Surrogate-model predictions

At the estimated HSE06 level, Sn occupying one Si site with substitutional Nb on the Si site as its nearest neighbour in α-quartz SiO2 (P3221) shows an energy released by the reaction Nb_Si(0) + Sn_Si(0) → Nb_Si–Sn_Si(0) of 0.23 eV. According to surrogate HSE06, the Nb_Al substitutional defect with one C atom in place of a host Al atom as its nearest neighbour in wurtzite AlN has a binding energy (Fermi level at the valence band's top) of -0.42 eV. At the ML-predicted HSE06 level, Ca on Zr's site next to interstitial Co in monoclinic ZrO2 (P21/c) shows a pair binding energy for a Fermi level at the host's own trapped hole's level of -0.14 eV. At the estimated HSE06 level, a complex of a single Mg atom replacing In and a single Nb atom replacing In at nearest-neighbour separation in InGaZnO4 (P2/m) (an ordered alloy) shows a charge-neutral pair binding energy of 3.28 eV.